Estimated by a model fitted to DFT

According to ML-r2SCAN+rVV10, P-3m1 HfTe2(0001) on P63/mmc K3Sb(0001) (remark: this method failed a lab check: work of separation) has a work of separation W_sep of 0.45 J/m².

At the ML-r2SCAN+rVV10 level, the Pd₄Se(001) (P4̄2₁c)/Ca₂Ta₂O₇(100) (Fd3̄m) interface (remark: this method failed a lab check: work of separation) shows a work of separation W_sep of 1.22 J/m².

According to ML-r2SCAN+rVV10, the CoSn₂(100) (I4/mcm)/Cs₂PtCl₆(111) (Fm3̄m) interface (remark: this method failed a lab check: work of separation) has a work of separation W_sep of 0.32 J/m².

At the ML-r2SCAN+rVV10 level, the TiTe₂(0001) (P3̄m1)/MoO₃(100) (Pnma) interface (remark: this method failed a lab check: work of separation) shows a work of separation W_sep of 0.22 J/m².

According to ML-r2SCAN+rVV10, Ce(001) on ScB2(10−11) (aluminium diboride structure) (remark: this method has passed no lab check, and failed one on pairs that react) has a work of separation W_sep of 2.49 J/m².

According to ML-r2SCAN+rVV10, Pm-3n Cr3Si(100) on Fm-3m PbSe(110) (remark: this method failed a lab check: work of separation) has a work of separation W_sep of 1.89 J/m².

According to ML-r2SCAN+rVV10, the HfO₂(001) (P4₂/nmc)/NaInS₂(101̄4) (R3̄m) interface has a work of separation W_sep of 0.43 J/m².

According to ML-r2SCAN+rVV10, tetragonal zirconia-structured HfO₂(101) with an AgMg(110) overlayer (remark: this method failed a lab check: a work of adhesion's change between two substrates) has a work of separation W_sep of 0.97 J/m².

According to ML-r2SCAN+rVV10, Fm-3m TiN(100) on I-42m Cu2CdSnTe4(101) (remark: this method failed a lab check: work of separation) has a work of separation W_sep of 1.03 J/m².

At the ML-r2SCAN+rVV10 level, the Cu₂GeTe₃(010) (Imm2)/Re(0001) (P6₃/mmc) interface shows a work of separation W_sep of 2.21 J/m².

At the ML-r2SCAN+rVV10 level, Pmmn Cu3Sn(001) on Pm-3m VRh3(100) shows a work of separation W_sep of 3.62 J/m².

At the ML-r2SCAN+rVV10 level, the AlGaAs₂(001) (P4̄m2) [zincblende (100)]/Si(100) (Fd3̄m) interface shows a work of separation W_sep of 1.57 J/m².

At the ML-r2SCAN+rVV10 level, the Ta₂C(101̄0) (P3̄m1)/NbB₂(0001) (P6/mmm) interface shows a work of separation W_sep of 5.85 J/m².

At the ML-r2SCAN+rVV10 level, the Ca(111) (Fm3̄m)/LaZn(110) (Pm3̄m) interface shows a work of separation W_sep of 1.26 J/m².

According to ML-r2SCAN+rVV10, P6222 TaGe2(0001) on Pnma GeS(100) (remark: this method failed a lab check: work of separation) has a work of separation W_sep of 1.26 J/m².

According to ML-r2SCAN+rVV10, Pa-3 PdAs2(110) on P-4m2 AlInAs2(100) [zincblende (110)] (remark: this method failed a lab check: work of separation) has a work of separation W_sep of 1.43 J/m².

At the ML-r2SCAN+rVV10 level, P4/mmm MnPt(110) on P63/mmc NiSb(10-10) shows a work of separation W_sep of 2.3 J/m².

At the ML-r2SCAN+rVV10 level, PdSi(111) with a TiAl(101) overlayer (remark: this method has passed no lab check, and failed one on pairs that react) shows a work of separation W_sep of 3.02 J/m².

At the ML-r2SCAN+rVV10 level, the NiAl(110) (Pm3̄m)/Ag(110) (Fm3̄m) interface shows a work of separation W_sep of 2.51 J/m².

According to ML-r2SCAN+rVV10, the TlAlF₄(001) (P4/mmm)/SrZn₂As₂(0001) (P3̄m1) interface has a work of separation W_sep of 0.3 J/m².

At the ML-r2SCAN+rVV10 level, the Ta₂C(011̄1) (P3̄m1)/ZnGa₂Se₄(100) (I4̄) interface (remark: this method failed a lab check: work of separation) shows a work of separation W_sep of 1.42 J/m².

At the ML-r2SCAN+rVV10 level, the AlGa₃N₄(010) (Cm) [wurtzite (11-20)]/CaZnF₄(001) (I4₁/a) interface shows a work of separation W_sep of 2.14 J/m².

At the ML-r2SCAN+rVV10 level, the Ir(100) (Fm3̄m)/Si(110) (Fd3̄m) interface (remark: this method failed a lab check: work of separation) shows a work of separation W_sep of 5.87 J/m².

According to ML-r2SCAN+rVV10, the Co(100) (Fm3̄m)/Co₂Si(001) (Pnma) interface has a work of separation W_sep of 4.4 J/m².